All results below come from a machine-learned surrogate that estimates what the named method would give; none is a calculation or measurement. Some random noise has been added.

The entry for one Cu atom in place of a host Hf atom and P substituting for O side by side in polar orthorhombic HfO2 records the estimated HSE06 pairing energy (isolated neutral defects minus neutral pair, positive if bound) as about 4.3 eV.
We consider polar orthorhombic HfO2 containing Te at a site normally held by O and an interstitial C atom as nearest neighbours, for which the estimated HSE06 binding energy (cost of moving the two defects far apart, all species neutral) is about 1.2 eV.
Here the binding energy (separated minus paired, all defects neutral) for the Cu interstitial next to the Ge_Si substitutional defect in SiO2 (P3221) is given by estimated HSE06 as 0.9 eV.
The estimated HSE06 prediction for the pair binding strength (energy by which the neutral pair lies below its separate neutral constituents) of a pair of adjacent defects in AlN (P63mc) comprising a vacant Al site and one Cd atom in place of a host Al atom is about 0.6 eV.
At the estimated HSE06 level, the binding energy (neutral pair relative to its separate neutral parts, positive if bound) for a vacant O site paired with the Ag interstitial at nearest-neighbour distance in InGaZnO4 (P2/m) is about 1.8 eV.
For the 1NN complex of one Br atom in place of a host O atom with Mo at an interstitial site in tetragonal SrTiO3, estimated HSE06 gives the association energy (energy released on pairing, with all species neutral) as 0.33 eV.
